Formula; Symmetry; Case; Functional; Remark; Result
film of Ni(111) on Mg-terminated KMgF3(001); -; -; ML-r²SCAN+rVV10 with HSE06 band edges; -; Schottky barrier Φn 4.71 eV
film of Sc(0001) on β-silicon nitride-type Si3N4(10−10); -; -; ML-r²SCAN+rVV10; this method failed a lab check; work of interfacial separation per unit area 3.96 J m-2
Co12Ni17; I-43m, #217; -; ML-r²SCAN; -; G-modulus 76 GPa
RbAuS; Cmcm, #63; (111) face, from the bulk band edges; ML-r²SCAN+rVV10; -; valence band maximum below the vacuum level 4.44 eV
monolayer MoSSe (S side down) on Mo(110); -; -; ML-r²SCAN+rVV10; -; work of separation without relaxation 1.95 J m-2
RbDySe2; R-3m, #166; O incorporated on the Se sublattice (O_Se); ML-r²SCAN+rVV10 with HSE06 band edges; "further charges may be stable; 4f levels left out"; charge-state transition level (+/0) referenced to the VBM 0.01 eV
Li5Tb4Si4O16Br; I-4, #82; Li–Tb exchange defect, charge: 0; ML-r²SCAN; -; antisite pair formation energy (nearby sites) 1.70 eV
R-3m Bi2Se3(0001) on C2/m As2Te3(201); -; -; ML-r²SCAN+rVV10 with HSE06 band edges; -; barrier height for holes going from Bi2Se3 to As2Te3 -0.69 eV
Ru; P63/mmc; dilute Zn solute; ML-r²SCAN; -; solution enthalpy referenced to the pure solute element 0.47 eV
In2Ga4S9; P-4n2, #118; Sn incorporated on the In sublattice (Sn_In); ML-r²SCAN+rVV10 with HSE06 band edges; further charges may be stable; charge-state transition level (+/0) referenced to the VBM 1.91 eV
V3Cr/HfO2 interface; -; -; ML-r²SCAN; a learned potential made the glass; ideal work of separation with unrelaxed surfaces 3.40 J m-2
Ti4NbN5; I4/m, #87; -; ML-r²SCAN; -; estimated VBM–CBM gap 0.00 eV
film of NiAl(110) on corundum-type Ga2O3(0001); -; -; ML-r²SCAN+rVV10; this method failed a lab check; work of interfacial separation per unit area 1.47 J m-2
PbZr0.25Sn0.75O3/PbZr0.5Hf0.5O3 (substrate: BiInO3(001)); -; -; an ML model of a dielectric-dependent hybrid + spin-orbit coupling; this method failed a lab check; barrier height for holes going from PbZr0.25Sn0.75O3 to PbZr0.5Hf0.5O3 -0.22 eV
Zn0.1875Mg0.8125S0.1875Se0.8125/ZnSeTe (75% Te) (substrate: InP(001)); -; -; ML-HSE06 + spin-orbit coupling; this method failed a lab check; barrier height for holes going from Zn0.1875Mg0.8125S0.1875Se0.8125 to ZnSe0.25Te0.75 -1.60 eV
MgHg2BSe4; I-4; interstitial Na; an ML model of the study of a defect (r²SCAN, against HSE06's band edges); further charges may be stable; mid-gap defect formation energy in the most favourable chemical-potential limit 0.70 eV